Machine-learning estimates, not calculations

crystal	symmetry	case	method	remark	result
C	Fd-3m	complex of tin on the carbon site and interstitial lithium	ML-HSE06	-	binding energy (positive if they attract) (between neutral defects) 1.37 eV
anatase (TiO2)	-	Se at a site normally held by O next to an extra K atom between lattice sites	ML-estimated HSE06	shallow levels aren't counted	thermodynamic charge transition level (+3/+1) from the valence band 1.81 eV
silicon	-	Bi-on-Si substitution adjacent to an extra Li atom between lattice sites	surrogate HSE06	shallow levels aren't counted	E(+2/+1) − E_VBM 0.78 eV
α-quartz SiO2	-	vacancy of Si next to interstitial K	estimated HSE06	-	charge-neutral pair binding energy 6.55 eV
NiSi	-	As(Ni) diffusing via V(Ni), orthorhombic	surrogate r2SCAN	-	diffusion barrier 2.31 eV
monoclinic HfO2	-	Ba on Hf's site next to Fe on Hf's site	surrogate HSE06	-	binding energy (positive if they attract) (Ba_Hf(0) + Fe_Hf(+1) → Ba_Hf–Fe_Hf(+1)) 1 eV
zinc-blende AlAs	-	Cl on As's site next to Zn on Al's site	ML-predicted HSE06	-	complex binding energy, Cl_As(0) + Zn_Al(-1) → Cl_As–Zn_Al(-1) 0.47 eV
monoclinic Ga2O3	-	Ti occupying one Ga site and substitutional Cd on the Ga site on neighbouring sites	ML-HSE06	-	binding energy (positive if they attract) (Cd_Ga(+1) + Ti_Ga(+1) → Cd_Ga–Ti_Ga(+2)) -0.07 eV
monoclinic ZrO2	P21/c	complex of P substituting for Zr and a Sr_Zr substitution	estimated HSE06	shallow levels aren't counted	-1/-3 ionization level above the VBM 4.57 eV
MgO	-	K_Mg–V_Mg pair [-3], rock-salt	ML-predicted r2SCAN	-	energy barrier for diffusion (excluding formation) 2.27 eV
Ge	-	W_Ge + V_Ge complex with charge -2, diamond-cubic	estimated r2SCAN	-	migration enthalpy 1.58 eV
tetragonal SrTiO3	-	complex of substitutional F on the O site and the Ga_Ti substitutional defect at nearest-neighbour separation	ML-HSE06	-	pair binding energy at total charge +1 0.1 eV
hexagonal La2O3	-	Ge on La's site next to interstitial N	ML-predicted HSE06	-	binding energy (positive if they attract) (Ge_La(-3) + N_i(-1) → Ge_La–N_i(-4)) 0.32 eV
orthorhombic Si2N2O	-	carbon substituting for silicon paired with potassium substituting for silicon	ML-predicted HSE06	shallow levels aren't counted	energy of the -1/-2 transition above the valence band top 2.8 eV
zinc-blende GaAs	-	Ag_Ga-Zn_Ga complex	ML-estimated HSE06	-	binding energy of the -3 complex -0.58 eV
α-CaF2	-	Y on Ca's site next to interstitial Li	ML-predicted HSE06	-	stabilization energy of the pair in Y_Ca(-1) + Li_i(+1) → Y_Ca–Li_i(0) 1.16 eV